{"formula": "orthorhombic Ti2Nb8Ru", "sg": "Cmmm", "xc": "ML-r2SCAN", "ρλ [×10⁻¹⁶ Ω m²]": 8.0}
{"formula": "hexagonal La3ScAg3Ge2", "sg": "P-62m", "xc": "ML-r2SCAN", "ρλ [×10⁻¹⁶ Ω m²]": 34.0}
{"formula": "orthorhombic Ti3Ta3Ge4", "sg": "Amm2", "xc": "ML-r2SCAN", "ρλ [×10⁻¹⁶ Ω m²]": 24.5}
{"formula": "Ta3Pt5", "sg": "Cmmm", "xc": "ML-r2SCAN", "ρλ [×10⁻¹⁶ Ω m²]": 16.9}
{"formula": "La5Zn4Ge", "sg": "P4/mmm", "xc": "ML-r2SCAN", "ρλ [×10⁻¹⁶ Ω m²]": 19.9}
{"formula": "tetragonal Sr3YZn4", "sg": "P4/mmm", "xc": "ML-r2SCAN", "ρλ [×10⁻¹⁶ Ω m²]": 17.7}
{"formula": "rhombohedral La2Sc3AlGeRu5", "sg": "R-3", "xc": "ML-r2SCAN", "ρλ [×10⁻¹⁶ Ω m²]": 32.2}
{"formula": "tetragonal Pd9Au2Sb", "sg": "P4/mmm", "xc": "ML-r2SCAN", "ρλ [×10⁻¹⁶ Ω m²]": 14.6}
{"formula": "tetragonal Ba2AgAu3Sb4", "sg": "P-4m2", "xc": "ML-r2SCAN+rVV10", "ρλ [×10⁻¹⁶ Ω m²]": 23.2}
{"formula": "Ru2ZnSb", "sg": "Fm-3m", "xc": "ML-r2SCAN", "ρλ [×10⁻¹⁶ Ω m²]": 11.1}
{"formula": "monoclinic Ba2Ir2In3", "sg": "C2/m", "xc": "ML-r2SCAN", "ρλ [×10⁻¹⁶ Ω m²]": 25.9}
{"formula": "triclinic Rh7ZnAl4", "sg": "P-1", "xc": "ML-r2SCAN", "ρλ [×10⁻¹⁶ Ω m²]": 15.3}
{"formula": "tetragonal CaNiGeC", "sg": "P4/nmm", "xc": "ML-r2SCAN", "ρλ [×10⁻¹⁶ Ω m²]": 23.9}
{"formula": "hexagonal Mg4CsRh3", "sg": "P63/mmc", "xc": "ML-r2SCAN", "ρλ [×10⁻¹⁶ Ω m²]": 22.0}
{"formula": "orthorhombic CuGe2", "sg": "Pnnm", "xc": "ML-r2SCAN", "ρλ [×10⁻¹⁶ Ω m²]": 11.8}
{"formula": "trigonal RuRh2Li2", "sg": "P-3m1", "xc": "ML-r2SCAN", "ρλ [×10⁻¹⁶ Ω m²]": 7.9}